- Ba10CuB5N12 [C2/m]: ML-r2SCAN meta-GGA estimated bandgap energy 1.36 eV
- SrCa3Zn8 [R3m]: ML-r2SCAN meta-GGA estimated bandgap energy 0.00 eV
- LiCrP2S7 [C2]: ML-r²SCAN and r²SCAN+rVV10 ion-clamped dielectric constant 5.44
- P63/mmc V2AlC(0001) on F-43m GaP(110): ML-r²SCAN+rVV10 (remark: this method failed a lab check) separation work 3.35 J/m²
- ZnGeSO6 [P312]: ML-r²SCAN+rVV10 bulk modulus B0 188 GPa
- Tl2SbAcS4 [P2/m]: ML-r²SCAN+rVV10 effective hole mass 0.38 m₀
- CeFeB4 [Pbam]: ML-r2SCAN meta-GGA plasma energy ħω_p 1.77 eV
- CuThS3 [Pnma], V_{S}⁰ center, S-rich growth conditions: ML-r²SCAN+rVV10 formation energy 1.69 eV
- Ca9SiSb2N2 [P-3m1]: ML-HSE06 hybrid DFT ion-clamped dielectric constant 9.5
- Zr2B2Ir [R-3m]: ML-DFT (PBEsol) room-temperature resistivity 22.3 micro-ohm cm
- ZrZn on CdSe(10-10): ML-r²SCAN with HSE06 band edges (remark: this method failed a lab check) n-SBH -0.18 eV
- CrPt2O5 [Cmcm]: ML-r2SCAN meta-GGA bulk modulus B0 184 GPa
- 4H-SiC(000-1)/Sc5Sn3 interface: ML-r²SCAN with HSE06 band edges (remark: this method failed a lab check) n-SBH 1.04 eV
- In2GeSe5 [P21/c]: ML-r²SCAN+rVV10 estimated bandgap energy 1.37 eV
- TlGa(SO4)2F2 [P2_1/c]: ML-r²SCAN+rVV10 bulk modulus B0 52 GPa
- PbTe(100)/Co2MnSi(110): ML-r²SCAN+rVV10 (remark: this method failed a lab check) separation work 1.55 J/m²
- Li2SrThSe4 [P2/m], (12-1) surface: ML-r²SCAN+rVV10 VBM depth below vacuum 5.18 eV
- MgHg2Be2Se5 [I-4m2], V_{Se}⁰ center, Se-rich growth conditions: ML-r²SCAN+rVV10 formation energy 1.55 eV
- YCu5(10-10)/BaAu2P4(001) interface: ML-r²SCAN+rVV10 with HSE06 band edges (remark: this method failed a lab check) n-SBH 0.33 eV
- Si12Ge2PbCl6 [P-3m1]: ML-r2SCAN meta-GGA estimated bandgap energy 0.97 eV
- BaPSe [Pbcn]: ML-r²SCAN+rVV10 (remark: without LO-TO splitting) top zone-centre optical mode 523 1/cm
- Ag2Al3 [Immm]: ML-r2SCAN meta-GGA bulk modulus B0 98 GPa
- CdIn4Sb4Se [Cm], Se vacancy (V_{Se}) diffusion, ion charge: -2, path: the easiest: ML-r²SCAN on a learned potential's paths migration barrier 1.97 eV
- Pt alloyed with In (T = 650 K): ML-r2SCAN meta-GGA grain-boundary segregation free energy ΔG_seg -0.17 eV
- Hf2TiN4 [Cmcm]: ML-r²SCAN+rVV10 estimated bandgap energy 0.00 eV
- HgY4P4S [R3m]: ML-r²SCAN and r²SCAN+rVV10 ion-clamped dielectric constant 10.7
- MnSnVO6 [P2_1/c], (001) surface, from the bulk band edges: ML-r²SCAN+U VBM depth below vacuum 6.88 eV
- InMo(PO4)3 [R3c], (11-20) surface: ML-r2SCAN meta-GGA VBM depth below vacuum 8.33 eV
- amorphous Si90Mg10 oxynitride with 69% N: ML-r2SCAN meta-GGA (remark: a learned potential made the glass) dielectric constant κ (static) 7.8
- Cs2TlCa2Cl7 [I4/mmm]: ML-r²SCAN+rVV10 effective hole mass 4.0 m₀
- a-Er0.7Al0.3O0.91N0.39 on top of 4H-SiC: ML-r²SCAN with hybrid band edges (remark: a learned potential made the glass; this method failed a lab check; 4f levels left out) conduction-band offset ΔEc (insulator relative to the semiconductor) 0.05 eV
- LiSrVO4 [I-4]: ML-r2SCAN meta-GGA direction-averaged coefficient of linear thermal expansion (CLTE) at 300 K 13.7 ×10⁻⁶ K⁻¹